Neural-network predictions for known or invented materials (not first-principles results):

With ML-DD-r2SCANH with spin-orbit coupling, we obtain for Ba2MgP2 (Cmc2_1, no. 36) a DD-r²SCANH direct–fundamental gap difference E_g,dir − E_g of 0.05 eV. With ML-DD-r2SCANH with spin-orbit coupling, we obtain for Sr2Nb2O7 (Cmc21) a DD-r²SCANH direct–fundamental gap difference E_g,dir − E_g of 0.13 eV. With ML-DD-r2SCANH with spin-orbit coupling, we obtain for LiMnCs2Te4 (I-4, no. 82) a DD-r²SCANH direct–fundamental gap difference E_g,dir − E_g of 0.07 eV. Calculations on MgCdSn2P4 (I-4) with ML-DD-r2SCANH with spin-orbit coupling yield a DD-r²SCANH direct–fundamental gap difference E_g,dir − E_g of 0.00 eV. Calculations on weberite-type Ho3TaO7 with ML-DD-r2SCANH with spin-orbit coupling (remark: 4f levels left out) yield a DD-r²SCANH direct–fundamental gap difference E_g,dir − E_g of 0.18 eV. With ML-DD-r2SCANH with spin-orbit coupling, we obtain for SSe (P3_221, no. 154) a DD-r²SCANH direct–fundamental gap difference E_g,dir − E_g of 0.20 eV. With ML-DD-r2SCANH with spin-orbit coupling, we obtain for YHf2ZrN5 (Cmcm) a DD-r²SCANH direct–fundamental gap difference E_g,dir − E_g of 0.33 eV. Calculations on FZrS6 (Pm, no. 6) with ML-DD-r2SCANH with spin-orbit coupling yield a DD-r²SCANH direct–fundamental gap difference E_g,dir − E_g of 0.04 eV. With ML-DD-r2SCANH with spin-orbit coupling, we obtain for Zn2Sn2AsP3 (C2, no. 5) a DD-r²SCANH direct–fundamental gap difference E_g,dir − E_g of 0.00 eV. Calculations on CsNb3O8 (P2_1/m, no. 11) with ML-DD-r2SCANH with spin-orbit coupling yield a DD-r²SCANH direct–fundamental gap difference E_g,dir − E_g of 0.05 eV. With ML-DD-r2SCANH with spin-orbit coupling, we obtain for CaSc2O4 (calcium scandium oxide) (Cmcm, no. 63) a DD-r²SCANH direct–fundamental gap difference E_g,dir − E_g of 0.15 eV. Calculations on KAg2PO4 (I-42m, no. 121) with ML-DD-r2SCANH with spin-orbit coupling yield a DD-r²SCANH direct–fundamental gap difference E_g,dir − E_g of 0.85 eV. Calculations on Zr2O3(OH)2 (P2_1/c, no. 14) with ML-DD-r2SCANH with spin-orbit coupling yield a DD-r²SCANH direct–fundamental gap difference E_g,dir − E_g of 0.03 eV. With ML-DD-r2SCANH with spin-orbit coupling, we obtain for ThSi2O6 (C2/c, no. 15) a DD-r²SCANH direct–fundamental gap difference E_g,dir − E_g of 0.05 eV. With ML-DD-r2SCANH with spin-orbit coupling, we obtain for RaC2O2N2H6I2 (P-1, no. 2) a DD-r²SCANH direct–fundamental gap difference E_g,dir − E_g of 0.06 eV. Calculations on CaCd2O3 (Cmc21) with ML-DD-r2SCANH with spin-orbit coupling yield a DD-r²SCANH direct–fundamental gap difference E_g,dir − E_g of 0.04 eV.